Values estimated by a neural network for possibly hypothetical materials.

an ML model of a learned potential run on amorphous aluminum yttrium silicon tantalum oxide (Al0.39Y0.34Si0.15Ta0.12O1.695) finished: density = 4.46 g/cm³
ML-r2SCAN with HSE06 band edges run on CsBaAs3 (C2/m), Cs vacancy (remark: further charges may be stable) finished: transition level above valence band (+1/0) = 0.09 eV
ML-r2SCAN run on ScAs/GaP (001) finished: interface energy = 0.70 J/m²
ML-r2SCAN run on copper(II) metaphosphate (C2/m), T = 300 K finished: isotopically pure lattice thermal conductivity = 4.5 W/(m K)
ML-r2SCAN run on Ag6NiF8 (P-31m) finished: shear modulus = 13.7 GPa
ML-r2SCAN, from the Fermi surface run on Zr6IrGa2 (P-62m) finished: mean plasma frequency = 3.58 eV
ML-HSE06 run on Cs3HBr2 (P-3m1) finished: predicted band gap = 4.01 eV
ML-r2SCAN on a learned potential's paths run on Mg14PbSe7O9 (P4/nmm), Se migration by the vacancy mechanism, charge: 2, path: the easiest finished: migration barrier = 1.47 eV
ML-HSE06 + SOC run on In0.0625Al0.75Ga0.1875N/Ga0.9375Al0.0625N, (10−10) orientation, at the in-plane lattice constant of AlN (remark: this method failed a lab check) finished: hole barrier from the first layer into the second = -0.53 eV
ML-r2SCAN+rVV10 run on Ni(001) on V-ended V3Si(001) (A15 structure) (remark: this method failed a lab check) finished: work of separation = 4.87 J/m²
an ML model of a calculation of effective masses (r2SCAN on HSE06's structure, without spin-orbit coupling) run on BeGa2SiN4 (Pm) finished: mean hole mass = 1.18 mₑ
ML-r2SCAN run on Zr3CrS (001) surface (Cmcm) finished: surface energy = 1.57 J/m2
ML-r2SCAN run on Sc3Pt3Ge2P (P-62m) finished: shear modulus = 67 GPa
ML-r2SCAN run on CdHg2Te3 (Imm2), temperature: 300 finished: mean lattice thermal conductivity with one isotope of each element at 300 K by the Boltzmann equation in r2SCAN = 0.78 W/(m K)
ML-r2SCAN run on Tl4Cd3Cl2F20 (Pnma) finished: bulk modulus = 41.1 GPa
ML-r2SCAN run on PbGeSe2 (Pmc2_1) finished: electronic permittivity by r2SCAN = 14.0
ML-HSE06 + SOC run on Al0.125In0.875P/In0.6875Al0.25Ga0.0625P, (110) orientation, at the in-plane lattice constant of GaAs (remark: this method failed a lab check) finished: electron barrier from the first layer into the second = 0.17 eV
ML-r2SCAN+rVV10 with HSE06 band edges run on AlN (11−20)/Cu3Au (111) interface finished: electron barrier = 3.10 eV
an ML model of a dielectric-dependent hybrid + SOC run on LaLuO3/KTaO3, (001) orientation, at the in-plane lattice constant of KSbO3 (remark: this method failed a lab check) finished: hole barrier from the first layer into the second = 0.56 eV
ML-r2SCAN+rVV10 run on CrSeO4·5H2O (1-21) surface (P-1) finished: ionization energy = 3.97 eV
ML-r2SCAN+rVV10 run on amorphous B16As75Te9 (remark: a learned potential made the glass) finished: density = 4.73 g/cm³
ML-r2SCAN+rVV10 run on amorphous Sb23Ag15Ge12Pb50 (remark: a learned potential made the glass) finished: density = 8.08 g/cm³
ML-r2SCAN run on NaH2F3 (C2/c), (010) surface finished: surface energy = 0.23 J/m2
ML-r2SCAN run on Na2Li2Mg3Mn3As2S5 (I4mm) finished: bulk modulus = 47.7 GPa